Estimates, from a fitted model

Columns: ML-estimated bandgap [eV]; ML-estimated Debye temperature Θ_D [kelvins]; ML-estimated Young's modulus [gigapascals]; ML-estimated shear modulus [GPa]
Ba2NaAg3S5 1.3 217 49.4 19.4
Ga2SnGe0.99Si0.01S6 2.1 242 43.9 17.6
CsHfSe4 1.6 154 30.9 12.1
InP2 0.9 295 85 33.3
Yb4Si2Se3O7 (I41/amd) 2.6 336 138 52
Ga0.7In0.3As0.28Sb0.72 0.51 257 76 31.0
Ba2Al2S3O2 4.4 287 72 28.1
Br0.22Cl0.78FeO 2.3 268 51 19.9
Na2Cu2.94Zn0.06H8Se4O16 3.0 332 47.8 18.5
AlCl2.85F0.15 6.9 247 25.7 10.3
KBe2P3O10 7.9 510 82 33.9
Li3CaHfN3 2.8 512 168 71
Mg2Ge0.1Sn0.9 0.36 355 74 33.0
Sr2GeO4 (I4_1/acd) 4.9 426 123 49.0
Sr3GeS5 3.1 277 58 23.3
Na2Sr3ZnSn3S11 2.8 243 44.2 17.2
Sr2LuPtO6 2.0 379 163 64
CsCdSbS3 (C2/c) 2.5 159 27.5 10.6
Yb4Tl3Bi3Se5O7 1.1 194 70 27.0
Ca3Ni(SeO3)4 3.9 344 64 25.2
CsLa0.25Yb0.75GeS4 (P212121) 2.4 198 36.9 14.0
Sn0.2Ca0.8S (Fm-3m) 2.5 362 91 37.2
Gd2Ta4Cd3Se16 0.9 194 56 22.2
K2AlS4Cu 2.2 252 34.3 13.3
Ce6H8IrBr15N5 2.5 174 30.6 11.7
SrSiAg2Te3S 1.4 164 35.8 13.8
La0.4Nd1.6Se3 1.5 239 80 31.8
ZnAg2Sn0.9Ge0.1S4 2.0 234 51 18.9
Ni0.92Cr2.08S4 (Fd-3m) 0.67 368 109 43.2
Li4.7Al0.3TeO6 4.8 590 135 56
AgIn0.9Sn0.1O2 (R-3m) 3.0 293 92 34.4
Cd2SnSe4 1.5 175 38.2 14.7